Machine-learning estimates, not calculations

α-quartz SiO2, C on O's site next to a vacancy of Si by ML-HSE06 => binding energy (positive if they attract) (between neutral defects) 6.77 eV
ZnSe (space group F-43m), tungsten hopping via vacancies, zinc-blende, on Zn's site, paired with a vacancy of Zn, charge 0 by ML-r2SCAN => migration barrier 1.86 eV
cubic diamond (C), Sn substituting for C paired with Si substituting for C at nearest-neighbour distance by estimated HSE06 => charge-neutral pair binding energy -3.18 eV
zinc-blende SiGe, 1NN complex of the Se-on-Ge substitution with an extra F atom between lattice sites, an ordered alloy by ML-estimated HSE06 => Fermi-level-dependent binding energy at mid-gap 1.05 eV
2H-WSe2 (space group P63/mmc), Mo on W's site next to Ti on W's site by surrogate HSE06 => binding energy (positive if they attract) (Mo_W(0) + Ti_W(-1) → Mo_W–Ti_W(-1)) -0.13 eV
wurtzite GaN, interstitial Zr atom in the 0 charge state by estimated r2SCAN => energy barrier for diffusion (excluding formation) 1.58 eV
Si-I, single S atom replacing Si in the first coordination shell of interstitial Fe by estimated HSE06 (remark: shallow levels aren't counted) => ε(+2/+1) above the valence band maximum 0.32 eV
zinc-blende AlAs, Be at an Al site paired with a W atom occupying an Al site by surrogate HSE06 => binding energy associated with Be_Al(-1) + W_Al(+2) → Be_Al–W_Al(+1) 0.67 eV